Within ML-RPBE, a (10-1)-oriented Al2Fe3Mg surface (space group P21, no. 4) is found to have an E_ads(H) from RPBE of -0.5 eV. B2H3Lu2O9Y (space group P-3, no. 147) was studied in ML-r2SCAN, where its shear elastic modulus equals 52 GPa. AsOTa (space group P21/c, no. 14) was studied in ML-r2SCAN, where its direction-averaged coefficient of linear thermal expansion (CLTE) at room temperature equals 6 10⁻⁶/K. Within ML-HSE06, IrO4Y (space group P2/c, no. 13) is found to have a predicted bandgap energy of 1.4 eV.